At the ML-r²SCAN level, Sc2NbN3 in P6_3/mmc, hexagonal shows a volume of 10.9 Å³/atom. At the ML-r²SCAN level, BaHfCo4Ge4 in P4/mmm, tetragonal shows a free-carrier plasma energy without interband screening of 2.91 eV. At the ML-r²SCAN level, WCoNi2 in Cmcm, orthorhombic shows a speed of sound (transverse waves) of 2.90 km/s. At the ML-r2SCAN+rVV10 level, CsCu3SiAs in I4/mmm, tetragonal shows an E_coh of 3.61 eV per atom. At the ML-r²SCAN level, NbP2 in P4/nmm, tetragonal shows a max. plasma freq. of 4.52 eV. According to ML-r²SCAN, Ti8Sb4Pb3C6O3 in P4/mmm, tetragonal has a ZPE of 57.1 meV atom⁻¹. At the ML-r2SCAN+rVV10 level, C4H3CoBr2N2 in P2_1/c, monoclinic shows an elastic stiffness constant C11 of 36 GPa. At the ML-r²SCAN level, ZrAgInCu in Pmmm shows an A^U of 0.94. At the ML-r²SCAN level, CrNi2Ir in P42/mmc shows an abs(P(E_F)) of 53.1 %. According to ML-r2SCAN+rVV10, C13H9Cr2Br3O4 in Pc, monoclinic has a density of 2.34 g/cm3. According to ML-r²SCAN, Pr2O2Se in P-3m1, trigonal has a mean phonon frequency of 233 cm^-1. According to ML-r²SCAN, LaWMg11 in Imm2, orthorhombic has a figure of merit ρ_0λ of 26.3 ×10⁻¹⁶ Ω m². According to ML-r2SCAN + SOC, RbRaH4F7 in P-1, triclinic has a SOC-corrected r2SCAN band gap of 7.77 eV. According to ML-r²SCAN, CrWOs14 in Cmmm, orthorhombic has a R(550 nm) of 61.3 %. At the ML-r2SCAN+rVV10 level, Gd2Sc3SeI2Cl3 in Immm shows an interband ε_2 averaged over 800–2500 nm of 9.8. At the ML-r²SCAN level, K2GeSi3O8 in P2_1, monoclinic shows a compressional wave velocity of 5.50 km/s.